Machine-learning estimates, not calculations

Within ML-r2SCAN+rVV10, Fe3Al2Si4(001) deposited on ZrTe5(010) is found to have a work of interfacial separation of 1.25 J/m2.
Within ML-r2SCAN+rVV10, OsSb2(010) deposited on ScPO4(100) is found to have a work of interfacial separation of 0.46 J/m2.
InTaO4(110) deposited on t-ZrO2(100) was studied in ML-r2SCAN+rVV10, where its work of interfacial separation equals 2.79 J/m2.
Within ML-r2SCAN+rVV10, Al2TiO5(010) deposited on Ge(111) is found to have a work of interfacial separation of 1.18 J/m2.